Machine-learning estimates, not calculations

{"compound": "C", "space_group": "Fd-3m", "system": "Si_C-Li_i pair", "method": "ML-HSE06", "binding energy (positive if they attract) (Si_C(0) + Li_i(0) → Si_C–Li_i(0)) [eV]": 0.49}
{"compound": "bixbyite diindium trioxide", "system": "nickel interstitial paired with the vanadium interstitial", "method": "ML-estimated HSE06", "pair binding energy (energy cost of separating the pair) for neutral pair from neutral constituents [eV]": 0.42}
{"compound": "4H-SiC", "system": "nearest-neighbor pair of a Li atom occupying a Si site and an Al_Si substitution", "method": "ML-estimated HSE06", "reaction energy gain for Al_Si(-1) + Li_Si(0) → Al_Si–Li_Si(-1) [eV]": 0.03}
{"compound": "wurtzite AlN", "system": "nearest-neighbor pair of a chromium interstitial and beryllium replacing an aluminum atom", "method": "ML-predicted HSE06", "neutral complex dissociation energy [eV]": 4.26}
{"compound": "2H-MoS2", "system": "extra, interstitial Cu atom beside substitutional Re on the Mo sublattice", "method": "ML-HSE06", "binding energy (positive if they attract) (Re_Mo(0) + Cu_i(+1) → Re_Mo–Cu_i(+1)) [eV]": 0.1}
{"compound": "Ge-I", "system": "nearest-neighbor pair of a copper atom at an interstitial site and a zinc atom occupying a germanium site", "method": "ML-HSE06", "energy released by the reaction Zn_Ge(-2) + Cu_i(+1) → Zn_Ge–Cu_i(-1) [eV]": 0.77}
{"compound": "HfZrO4", "space_group": "Pc", "system": "Cd on Hf's site next to Ti on Zr's site, an ordered alloy", "method": "ML-HSE06", "binding energy, neutral complex from neutral partners [eV]": 0.38}
{"compound": "zinc-blende GaAs", "space_group": "F-43m", "system": "Cr_i-Li_i complex", "method": "surrogate HSE06", "binding energy of the +1 complex [eV]": 0.26}
{"compound": "monoclinic HfO2", "system": "As on O's site next to a vacancy of Hf", "method": "ML-predicted HSE06", "Fermi-level-dependent binding energy at mid-gap [eV]": 3.42}
{"compound": "zinc-blende SiGe", "space_group": "F-43m", "system": "Be atom occupying a Ge site paired with Hf on the Si site, an ordered alloy", "method": "ML-predicted HSE06", "charge-conserving binding energy for Be_Ge(-2) + Hf_Si(0) → Be_Ge–Hf_Si(-2) [eV]": 0.18}
{"compound": "alpha-Al2O3", "space_group": "R-3c", "system": "complex of a sodium atom occupying an aluminum site and yttrium in place of one aluminum atom", "method": "estimated HSE06", "pair binding energy for a Fermi level at mid-gap [eV]": 0.17}
{"compound": "wurtzite ZnO", "system": "Ba_Zn substitutional defect in the first coordination shell of a single N atom replacing O", "method": "ML-HSE06", "defect-pair binding energy for Ba_Zn(0) + N_O(+3) + h⁺ → Ba_Zn–N_O(+4) [eV]": 0.74}
{"compound": "bulk hexagonal BN", "system": "nearest-neighbor pair of a sodium atom at an interstitial site and lithium substituting for boron", "method": "surrogate HSE06", "binding energy for all-neutral constituents [eV]": 5.89}
{"compound": "β-Si3N4", "system": "C on the Si sublattice and a single In atom replacing Si side by side", "method": "ML-predicted HSE06", "binding energy (positive if they attract) (Fermi level at the conduction band's bottom) [eV]": -1.06}
{"compound": "litharge-type SnO", "system": "Fe substituting for Sn and Ge at a site normally held by Sn on neighbouring sites", "method": "ML-estimated HSE06", "binding energy (positive if they attract) (Fe_Sn(0) + Ge_Sn(0) → Fe_Sn–Ge_Sn(0)) [eV]": -0.01}
{"compound": "quartz-type GeO2", "system": "Mg_Ge-N_O pair", "method": "surrogate HSE06", "binding energy (positive if they attract) (Mg_Ge(-2) + N_O(-1) → Mg_Ge–N_O(-3)) [eV]": -1.98}
{"compound": "c-Si", "system": "Al_Si-V_Si complex", "method": "estimated HSE06", "defect-pair binding energy for Al_Si(-1) + v_Si(+2) → Al_Si–v_Si(+1) [eV]": 1.73}
{"compound": "rutile SnO2", "space_group": "P42/mnm", "system": "C occupying one O site paired with a single Nb atom replacing Sn at nearest-neighbour distance", "method": "ML-predicted HSE06", "E_B (neutral) [eV]": 1.38}
{"compound": "rhombohedral LaAlO3", "space_group": "R-3c", "system": "nearest-neighbour configuration of C occupying one Al site and Y occupying one La site", "method": "ML-predicted HSE06", "stabilization energy of the pair in C_Al(+2) + Y_La(0) → C_Al–Y_La(+2) [eV]": 0.17}
{"compound": "monoclinic ZrO2", "system": "one Ta atom in place of a host Zr atom immediately neighbouring Li occupying one Zr site", "method": "ML-estimated HSE06", "binding energy in the neutral charge state [eV]": 3.84}
{"compound": "hafnon (HfSiO4)", "system": "Ta on Hf's site next to W on Si's site", "method": "ML-predicted HSE06", "pair binding energy for a Fermi level at the valence band's top [eV]": -0.59}
{"compound": "zinc-blende InP", "system": "one W atom in place of a host In atom as a nearest neighbour of the Cl_P substitutional defect", "method": "estimated HSE06", "complex binding energy, Cl_P(+1) + W_In(+1) → Cl_P–W_In(+2) [eV]": 0.6}
{"compound": "ZnTe", "space_group": "F-43m", "system": "interstitial Co next to interstitial vanadium (V, which isn't a vacancy)", "method": "surrogate HSE06 hybrid DFT", "binding energy (energy released on pairing) for Co_i (q = 0) + vanadium_i (q = 0) ⇌ (Co_i–vanadium_i) (q = 0) [eV]": 0.78}
{"compound": "β-Ga2O3", "system": "nearest-neighbor pair of a Li interstitial and Zr at a Ga site", "method": "estimated HSE06", "binding energy (positive if they attract) (between neutral defects) [eV]": -0.39}
{"compound": "cubic Y2O3", "space_group": "Ia-3", "system": "single B atom replacing Y with Sc at a site normally held by Y as its nearest neighbour", "method": "estimated HSE06", "charge-conserving binding energy for B_Y(+1) + Sc_Y(0) → B_Y–Sc_Y(+1) [eV]": 0.34}
{"compound": "2H-WS2", "space_group": "P63/mmc", "system": "nearest-neighbour pair of a vacant S site and Ca substituting for W", "method": "surrogate HSE06", "binding energy (positive if they attract) (Ca_W(-1) + v_S(0) → Ca_W–v_S(-1)) [eV]": 1.01}
{"compound": "crystalline InGaZnO4, with Ga and Zn ordered in rows", "system": "Li_Ga-Sn_Ga complex", "method": "ML-predicted HSE06", "energy released by the reaction Li_Ga(-1) + Sn_Ga(+1) → Li_Ga–Sn_Ga(0) [eV]": 0.59}
{"compound": "wurtzite GaN", "system": "H_i-Ni_i complex", "method": "estimated HSE06", "pair binding energy at total charge +2 [eV]": -0.34}
{"compound": "tetragonal SrTiO3", "system": "Nb substituting for Sr beside C at a Ti site", "method": "ML-estimated HSE06", "fixed-charge binding energy for C_Ti(0) + Nb_Sr(+1) → C_Ti–Nb_Sr(+1) [eV]": 0.3}
{"compound": "zinc-blende AlAs", "system": "complex of substitutional Li on the Al sublattice and interstitial Cl", "method": "estimated HSE06", "binding energy (positive if they attract) (Li_Al(-1) + Cl_i(+1) → Li_Al–Cl_i(0)) [eV]": 1.22}
{"compound": "hexagonal La2O3", "system": "single As atom replacing La immediately neighbouring Ca occupying one La site", "method": "estimated HSE06", "pair binding energy (As_La(-4) + Ca_La(-1) → As_La–Ca_La(-5)) [eV]": -0.28}
{"compound": "anatase TiO2", "space_group": "I41/amd", "system": "Cu at a site normally held by Ti adjacent to P at a site normally held by O", "method": "surrogate HSE06", "association energy for Cu_Ti(-1) + P_O(+5) → Cu_Ti–P_O(+4) [eV]": 3.51}